# ML estimates for known or invented materials (not simulated directly)

1. MnTi2PtO6 in R3, at 300 K: ML-r2SCAN+U phonon frequency below which 90% of the heat is carried 159 1/cm
2. GaSiTe in P63mc, at 300 K: ML-r2SCAN+rVV10 phonon frequency below which 90% of the heat is carried 106 1/cm